Estimated by a model fitted to DFT

With estimated r2SCAN+rVV10, we obtain for the wolframite-structured MgWO₄(010)–CoAl(110) interface (remark: this method failed a lab check: a work of adhesion's change between two substrates) a reversible work per unit area to separate the interface into two free surfaces of 0.83 J/m².

Calculations on hexagonal NbN(101̄2) covered by CdI2-type PdTe₂(0001) with estimated r2SCAN+rVV10 yield a work per unit area to separate the interface into two free surfaces of 2.53 J/m².

Calculations on tetragonal AgGaSe₂(110) covered by tetragonal MgSiAs₂(110) with estimated r2SCAN+rVV10 yield a work per unit area to separate the interface into two free surfaces of 1.25 J/m².

With estimated r2SCAN+rVV10, we obtain for hexagonal CaP(101̄0) covered by hexagonal MoN(101̄1) (remark: this method failed a lab check: work of separation) a work per unit area to separate the interface into two free surfaces of 2.6 J/m².

With estimated r2SCAN+rVV10, we obtain for orthorhombic V₂MoO₈(010) covered by trigonal SrMg₂Sb₂(0001) a work per unit area to separate the interface into two free surfaces of 1.43 J/m².

Calculations on rhombohedral GeTe(112̄0) covered by tetragonal CuAlSe₂(101) with estimated r2SCAN+rVV10 yield a work per unit area to separate the interface into two free surfaces of 0.62 J/m².

Calculations on Amm2 BaTiO3(010) on F-43m BeS(110) with estimated r2SCAN+rVV10 yield a work per unit area to separate the interface into two free surfaces of 1.25 J/m².

With estimated r2SCAN+rVV10, we obtain for orthorhombic BaCu₂S₂(100) covered by 3C-Ag(100) (remark: this method failed a lab check: work of separation) a work per unit area to separate the interface into two free surfaces of 1.5 J/m².

Calculations on orthorhombic LaAsTe(100) covered by cubic LaS(100) with estimated r2SCAN+rVV10 (remark: this method failed a lab check: work of separation) yield a work per unit area to separate the interface into two free surfaces of 1.14 J/m².

With estimated r2SCAN+rVV10, we obtain for cubic GaN(111)A covered by hexagonal Tm(0001) (remark: this method failed a lab check: work of separation) a work per unit area to separate the interface into two free surfaces of 3.99 J/m².

With estimated r2SCAN+rVV10, we obtain for cubic Co₂MnSi(110) covered by body-centered cubic Mo(110) a work per unit area to separate the interface into two free surfaces of 4.93 J/m².

Calculations on Pm-3m Ti3AlN(110) on Pm-3m MgAu(110) with estimated r2SCAN+rVV10 yield a work per unit area to separate the interface into two free surfaces of 2.79 J/m².

With estimated r2SCAN+rVV10, we obtain for matlockite-type CaHBr(001) covered by inverse perovskite Ti₃InN(100) (remark: this method failed a lab check: work of separation) a work per unit area to separate the interface into two free surfaces of 0.32 J/m².

With estimated r2SCAN+rVV10, we obtain for rhombohedral Al₂O₃(011̄2) covered by rhombohedral IrF₃(101̄1) a work per unit area to separate the interface into two free surfaces of 1.46 J/m².

Calculations on B2 PrHg(100) covered by hexagonal Nb₅N₆(101̄0) with estimated r2SCAN+rVV10 yield a work per unit area to separate the interface into two free surfaces of 3.67 J/m².

Calculations on stannite-type Cu₂CdGeTe₄(001) covered by B1 NdSb(100) with estimated r2SCAN+rVV10 (remark: this method failed a lab check: work of separation) yield a work per unit area to separate the interface into two free surfaces of 0.95 J/m².

Calculations on cubic Ba₃SnO(100) covered by cubic MgAu(110) with estimated r2SCAN+rVV10 yield a work per unit area to separate the interface into two free surfaces of 1.3 J/m².

Calculations on tetragonal NbRu(111) covered by orthorhombic Pd₃S(111) with estimated r2SCAN+rVV10 yield a work per unit area to separate the interface into two free surfaces of 4.3 J/m².

With estimated r2SCAN+rVV10, we obtain for Pnma TiB(101) on P4/mbm Nb3B2(110) a work per unit area to separate the interface into two free surfaces of 4.39 J/m².

Calculations on the C(0001) (graphite type)–Ti(0001) interface with estimated r2SCAN+rVV10 (remark: this method failed its lab check) yield a reversible work per unit area to separate the interface into two free surfaces of 1.79 J/m².

Calculations on trigonal NiTe₂(0001) covered by TaN(101̄0) [P6̄2m] with estimated r2SCAN+rVV10 yield a work per unit area to separate the interface into two free surfaces of 1.9 J/m².

Calculations on Pm-3m ScRh3(100) on Pnma IrGe(011) with estimated r2SCAN+rVV10 yield a work per unit area to separate the interface into two free surfaces of 3.55 J/m².

With estimated r2SCAN+rVV10, we obtain for monoclinic YNbO₄(010) covered by fcc Cu(111) (remark: this method failed a lab check: work of separation) a work per unit area to separate the interface into two free surfaces of 0.65 J/m².

Calculations on cubic AlP(110) covered by monoclinic TaSe₃(001) with estimated r2SCAN+rVV10 (remark: this method failed a lab check: work of separation) yield a work per unit area to separate the interface into two free surfaces of 0.5 J/m².